crystal & theory & remark & hole barrier from the first layer into the second [eV] \\
\hline
Al0.1875Ga0.8125As0.875P0.125/Zn0.75Mg0.25Se on Ge(001) & ML-HSE06 with spin–orbit coupling & this method failed a lab check & 1.02 \\
ZnxCd1−xSe (x = 0.5625)/In0.4375Al0.5625As0.8125P0.1875, (001) orientation, at the in-plane lattice constant of Zn0.625Cd0.375Se & ML-HSE06 with spin–orbit coupling & this method failed a lab check & -0.52 \\
Ge/ZnS0.5Se0.125Te0.375, (001) orientation, at the in-plane lattice constant of Si0.625Ge0.375 & ML-HSE06 with spin–orbit coupling & this method failed a lab check & 1.08 \\
Ge/Si0.71875Ge0.25Sn0.03125, (110) orientation, at the in-plane lattice constant of Si0.75Ge0.25 & ML-HSE06 with spin–orbit coupling & this method failed a lab check & 0.68 \\
MgS1−xTex (x = 0.125)/In0.0625Al0.9375As0.4375Sb0.5625, (001) orientation, at the in-plane lattice constant of GaAs & ML-HSE06 with spin–orbit coupling & this method failed a lab check & -2.05 \\
In0.125Al0.875As0.25Sb0.75/GaSb, (001) orientation, at the in-plane lattice constant of InP & ML-HSE06 with spin–orbit coupling & this method failed a lab check & -0.55 \\
AlxGa1−xAs (x = 0.5625)/AlAs, (001) orientation, at the in-plane lattice constant of GaAs & ML-HSE06 with spin–orbit coupling & this method failed a lab check & 0.26 \\
In0.875Ga0.125As/Al0.0625Ga0.9375As0.4375Sb0.5625 on Si(001) & ML-HSE06 with spin–orbit coupling & this method failed a lab check & -0.38 \\
AlAs1−xSbx (x = 0.1875)/In0.625Al0.25Ga0.125As0.1875P0.8125, (110) orientation, at the in-plane lattice constant of InP & ML-HSE06 with spin–orbit coupling & this method failed a lab check & 0.21 \\
InxAl1−xP (x = 0.0625)/Al0.9375Ga0.0625As0.625P0.375, (001) orientation, at the in-plane lattice constant of GaAs & ML-HSE06 with spin–orbit coupling & this method failed a lab check & -0.23 \\
In0.3125Ga0.6875As/In0.25Ga0.75As on GaAs(001) & ML-HSE06 with spin–orbit coupling & this method failed a lab check & 0.03 \\
InxGa1−xAs (x = 0.5625)/In0.1875Al0.8125As0.625Sb0.375, (001) orientation, at the in-plane lattice constant of InAs & ML-HSE06 with spin–orbit coupling & this method failed a lab check & 0.10 \\
In0.4375Ga0.5625As0.0625P0.9375/GaP1−xSbx (x = 0.125), (001) orientation, at the in-plane lattice constant of InP & ML-HSE06 with spin–orbit coupling & this method failed a lab check & -0.34 \\
GaAs1−xSbx (x = 0.875)/AlAs1−xPx (x = 0.5625), (001) orientation, at the in-plane lattice constant of InP & ML-HSE06 with spin–orbit coupling & this method failed a lab check & 1.30 \\
MgS/InxGa1−xP (x = 0.625), (110) orientation, at the in-plane lattice constant of GaAs & ML-HSE06 with spin–orbit coupling & this method failed a lab check & -2.19 \\
InxAl1−xAs (x = 0.625)/Hg0.0625Zn0.9375Se0.9375Te0.0625, (001) orientation, at the in-plane lattice constant of GaAs & ML-HSE06 with spin–orbit coupling & this method failed a lab check & 0.71 \\